Learned estimates of DFT results for real and hypothetical materials (not simulated directly)

- Hf2NbZn (space group P4/mmm), (001) surface: ML-RPBE adsorption energy of H by RPBE -0.65 eV
- NiCu2Zn (space group P4/mmm), (112) surface: ML-RPBE adsorption energy of H by RPBE -0.44 eV
- FeCeSi2 (space group Cmcm), (0 0 1) facet: ML-RPBE adsorption energy of S by RPBE -2.14 eV
- Au5La (space group P6/mmm), (0001) facet: an ML model of the study of adsorption in HSE06+D4 (starting from r2SCAN's structures) adsorption energy of CO by HSE06+D4 -0.71 eV
- Ac3Ti2GeWN8 (space group Ibca), (012) surface: ML-RPBE adsorption energy of S by RPBE -1.99 eV
- PbNiMg4 (space group P4/nbm), (0 0 1) facet: ML-DFT-r2SCAN adsorption energy of O by r2SCAN -1.66 eV
- MgAu6Ba2 (space group P-3m1), (0001) facet: ML-RPBE adsorption energy of HCOO by RPBE -1.69 eV
- K2BeC4O8 (space group Pnma), (0 1 1) facet: ML-DFT-r2SCAN adsorption energy of H2O by r2SCAN -0.92 eV